ML-r2SCAN with HSE06 band edges predicts that interstitial Hg in HgMgS2 [Pmn21] (in the growth that favours it most) (remark: further charges may be stable) has a formation energy with Fermi level in mid gap of 1.25 eV.
ML-r²SCAN predicts that Ti₃As(041) [No. 63] has a work function of 3.85 eV.
ML-r2SCAN+rVV10 predicts that double-layer TaSe₃ (remark: this method failed a lab check) has a work of separation of 0.381 J/m².
ML-r2SCAN+rVV10 gives Co₂Rb₅CsTeS₄ [No. 198] a hole mass of 23.1 m_e.
ML-r2SCAN with hybrid band edges predicts that the Hf₀.₇Lu₀.₃O₁.₈₅/1L-WS₂ insulator-semiconductor interface (remark: a learned potential made the glass; this method failed a lab check) has an electron barrier of 2.28 eV.
ML-HSE06 predicts that Si on the Al site (SiAl) in Al₄C₂SeS [No. 82] (remark: further charges may be stable) has a transition level above valence band (+1/0) of 2.22 eV.
ML-r2SCAN with HSE06's shift predicts that a-Te₀.₄Ga₀.₂₄Si₀.₂₂Se₀.₁₄ (remark: a learned potential made the glass; this method failed a lab check) has an estimated Tauc gap of 1.27 eV.
ML-r2SCAN+rVV10 predicts that the (100) facet of zinc acetate dihydrate (C₄H₁₀O₆Zn) [No. 15] has a surface energy of 0.22 J/m2.
ML-r²SCAN predicts that the Co–Ni antisite pair in Pt₁₆NiCo₇ [No. 225] (charge: 0) has an energy to exchange two nearby atoms of 0.01 eV.
ML-r2SCAN+rVV10 predicts that TiGaCuS [No. 9] has a bulk modulus of 114 GPa.
ML-r²SCAN predicts that the a-SiO₂/a-HfO₂ interface with La–V oxide interlayer (cation ratio 50:50, total cation dose 10.9×10¹⁴ cm⁻²) (remark: a learned potential made the glass; this method failed a lab check; the HfO2 is largely crystalline) has a threshold shift of -0.386 V.
ML-r²SCAN predicts that Al₂Ba₂Ge₂O₈Te [No. 148] has a shear modulus of 29.3 GPa.